{"formula": "Ru(0001) on LaGaO3(120) (orthorhombic perovskite structure)", "xc": "ML-r2SCAN+rVV10 with HSE06 band edges", "electron barrier [eV]": 2.49}
{"formula": "antimony(0001) on a magnesium fluoride (100) substrate", "xc": "ML-r2SCAN+rVV10 with HSE06 band edges", "electron barrier [eV]": 2.56}
{"formula": "ruthenium(0001) on a magnesium carbonate (10−14) substrate", "xc": "ML-r2SCAN+rVV10 with HSE06 band edges", "electron barrier [eV]": 2.67}
{"formula": "barium(110) on a corundum-type gallium oxide (01−12) substrate", "xc": "ML-r2SCAN+rVV10 with HSE06 band edges", "electron barrier [eV]": 0.31}
{"formula": "gallium(010) on a corundum-type alumina(0001) substrate", "xc": "ML-r2SCAN+rVV10 with HSE06 band edges", "electron barrier [eV]": 4.88}
{"formula": "hafnium(0001) on a strontium oxide (110) substrate", "xc": "ML-r2SCAN+rVV10 with HSE06 band edges", "electron barrier [eV]": 0.54}
{"formula": "nickel monoaluminide (110) on a scandium oxide (110) substrate", "xc": "ML-r2SCAN+rVV10 with HSE06 band edges", "electron barrier [eV]": 2.03}
{"formula": "iron(110) on a β-silicon nitride-type silicon nitride (0001) substrate", "xc": "ML-r2SCAN+rVV10 with HSE06 band edges", "electron barrier [eV]": 3.61}
{"formula": "Mg(0001) on LaInO3(001) (orthorhombic perovskite structure)", "xc": "ML-r2SCAN+rVV10 with HSE06 band edges", "electron barrier [eV]": 0.72}
{"formula": "rhodium(111) on a ceria(110) substrate", "xc": "ML-r2SCAN+rVV10 with HSE06 band edges", "electron barrier [eV]": 1.01}
{"formula": "rhenium(0001) on a lead tungstate (001) substrate", "xc": "ML-r2SCAN+rVV10 with HSE06 band edges", "electron barrier [eV]": 1.53}
{"formula": "hafnium(0001) on a potassium bromide (001) substrate", "xc": "ML-r2SCAN+rVV10 with HSE06 band edges", "electron barrier [eV]": 1.40}
{"formula": "chromium(110) on a magnesium orthosilicate (100) substrate", "xc": "ML-r2SCAN+rVV10 with HSE06 band edges", "electron barrier [eV]": 2.74}
{"formula": "ruthenium aluminide (110) on a calcium fluoride (110) substrate", "xc": "ML-r2SCAN+rVV10 with HSE06 band edges", "electron barrier [eV]": 3.91}
{"formula": "Ni(111) on NaF(001) (rock salt structure)", "xc": "ML-r2SCAN+rVV10 with HSE06 band edges", "electron barrier [eV]": 4.02}
{"formula": "copper(001) on a lanthanum indate (100) substrate", "xc": "ML-r2SCAN+rVV10 with HSE06 band edges", "electron barrier [eV]": 1.48}